Neural-network predictions for possibly hypothetical materials.

Calculations on the (1 3 1) Na3Cd2RuO6 surface [C2/m] with ML-r²SCAN+rVV10 yield an ionization energy of 4.41 eV.
With ML-DFT (r2SCAN), we obtain for the (0001) CdGa25Co9P25S13 surface [R3] an ionization energy of 5.14 eV.
With ML-r²SCAN+rVV10, we obtain for the (1 1 -1) C16H14N4O2S surface [P-1] an ionization energy of 5.45 eV.
Calculations on the (100) surface of MgTe [I-43m] with ML-r²SCAN+rVV10 yield an ionization energy of 6.07 eV.
With ML-DFT (r2SCAN), we obtain for the (1 0 3) HgLa2Co2ThO8 surface [P4/mmm] an ionization energy of 4.48 eV.
Calculations on the (0 1 0) Ba2C3 surface [Cmce] with ML-DFT (r2SCAN) yield an ionization energy of 2.37 eV.
Calculations on the (0 0 1) CsHSO4 surface [P21/m] with ML-r²SCAN+D4 yield an ionization energy of 6.81 eV.
Calculations on the (2 2 1) Ba2YInTe5 surface [Cmc21] with ML-r²SCAN+rVV10 yield an ionization energy of 4.82 eV.
With ML-DFT (r2SCAN), we obtain for the (0 1 1) GaSiSe surface [P21/c] an ionization energy of 5.40 eV.
With ML-DFT (r2SCAN), we obtain for the (1 1 -1) Mg2GeO4 surface [C2/m] an ionization energy of 6.03 eV.
Calculations on the (1 1 0) Nd(NO3)3·6H2O surface [P-1] with ML-r²SCAN+rVV10 (remark: 4f levels left out) yield an ionization energy of 7.29 eV.
Calculations on the (1 1 0) ordered CdSe0.5Te0.5 surface [P-4m2] with ML-DFT (r2SCAN) yield an ionization energy of 5.73 eV.